Machine-learning estimates, not calculations

When the 1NN complex of a single As atom replacing N with Mg on the Al sublattice in wurtzite AlN (space group P63mc) is calculated with ML-estimated HSE06, the binding energy associated with As_N(+1) + Mg_Al(-1) → As_N–Mg_Al(0) is 0.9 eV. We ran ML-HSE06 on Al on Sc's site next to interstitial K in C-type Sc2O3 (remark: shallow levels aren't counted) and found that its thermodynamic charge transition level (0/-1) from the valence band is 5.58 eV. We ran surrogate HSE06 on Cl on C's site next to Cl on Si's site in 4H-SiC and found that its neutral-state association energy is 3.98 eV. We ran ML-HSE06 on interstitial Mn next to interstitial Ni in Si-I and found that its complex binding energy, Mn_i(+1) + Ni_i(0) → Mn_i–Ni_i(+1) is 0.32 eV. We ran estimated HSE06 on the Fe_Ti-Mo_Ti complex in rutile TiO2 and found that its neutral-state association energy is 2.14 eV. We ran estimated DFT-r2SCAN on interstitial vanadium diffusion in bulk 2H-MoS₂ (q=+2) and found that its migration barrier is 1.43 eV. We ran estimated HSE06 on barium on the gallium site paired with a N_i interstitial in wurtzite GaN (space group P63mc) (remark: shallow levels aren't counted) and found that its location of ε(0/-1) above the valence band edge is 2.51 eV. When Ba on Zr's site next to interstitial Ni in monoclinic ZrO2 (space group P21/c) is calculated with estimated HSE06, the charge-neutral pair binding energy is 3.56 eV. When the Si_i defect immediately neighbouring As occupying one Si site in α-quartz SiO2 is calculated with ML-predicted HSE06, the energy released by the reaction As_Si(-1) + Si_i(-1) → As_Si–Si_i(-2) is 0.92 eV. When a nearest-neighbor pair of a Fe_i interstitial and Si replacing an O atom in beta-Ga2O3 (space group C2/m) is calculated with ML-HSE06, the binding energy of the complex formed via Si_O(+2) + Fe_i(+2) → Si_O–Fe_i(+4) is -0.29 eV. We ran ML-predicted HSE06 on the P_Ga substitutional defect in the first coordination shell of interstitial Li in zinc-blende GaAs and found that its binding energy (attraction positive) for P_Ga(0) + Li_i(+1) → P_Ga–Li_i(+1) is 0.39 eV. We ran surrogate r2SCAN on the interstitial Br atom in the -1 charge state in zinc-blende AlAs and found that its rate-limiting migration barrier is 1.11 eV. When the first-neighbour pair formed by C occupying one N site and one Cd atom in place of a host B atom in zinc-blende BN is calculated with ML-estimated HSE06, the binding energy (positive if they attract) (C_N(-1) + Cd_B(0) → C_N–Cd_B(-1)) is 0.59 eV. We ran ML-predicted HSE06 on the Fe_Y-Ta_Y complex in bixbyite Y2O3 (remark: shallow levels aren't counted) and found that its +1/0 level, VBM-referenced is 4.54 eV. When the interstitial Mo atom with charge +3 in wurtzite BeO is calculated with ML-r2SCAN, the rate-limiting migration barrier is 2.17 eV. When a Cu_i interstitial beside an extra, interstitial Cu atom in α-Al2O3 is calculated with surrogate HSE06, the energy released by the reaction Cu_i(+2) + Cu_i(+3) → Cu_i–Cu_i(+5) is -1.57 eV. When hafnium replacing an oxygen atom beside beryllium at a hafnium site in Hf0.5Zr0.5O2 in hafnia's polar orthorhombic form, with Hf and Zr in alternate (001) planes is calculated with ML-predicted HSE06 (remark: shallow levels aren't counted), the 0/-2 ionization level above the VBM is 4.35 eV. We ran ML-predicted HSE06 on a nearest-neighbor pair of a Fe_i interstitial and a Ge_La substitution in hexagonal La2O3 and found that its energy gain upon Ge_La(+1) + Fe_i(+2) → Ge_La–Fe_i(+3) is 0.62 eV. We ran ML-estimated r2SCAN on migration of interstitial Cr in GeO2 (space group P3121) (α-quartz, charge 0) and found that its rate-limiting migration barrier is 1.07 eV. When a Ca atom occupying a Hf site beside Ca at a Hf site in ferroelectric orthorhombic HfO2 is calculated with surrogate HSE06, the binding energy (positive if they attract) (Ca_Hf(-2) + Ca_Hf(-2) → Ca_Hf–Ca_Hf(-4)) is -0.67 eV. When interstitial niobium diffusion in ZnS (space group F-43m) (zinc-blende, charge 0) is calculated with ML-estimated HSE06, the migration barrier is 1.16 eV. We ran ML-predicted HSE06 on Ti on La's site next to Y on La's site in rhombohedral LaAlO3 and found that its binding energy (positive if they attract) (Ti_La(-1) + Y_La(0) → Ti_La–Y_La(-1)) is 0.04 eV. We ran surrogate r2SCAN on vacancy-mediated N_O (V_O partner) carrying total charge -1 in LiTaO3 (rhombohedral) and found that its migration barrier is 3.24 eV. When the P_C-Zn_C pair in C (space group Fd-3m) is calculated with estimated HSE06 (remark: shallow levels aren't counted), the (+1/0) level measured from the valence band maximum is 1.57 eV.